formula	space group	functional	estimated band gap E_g [eV]
Ca7Hf12Mg3Ga3B2C6	Fm-3m	ML-r2SCAN	0.00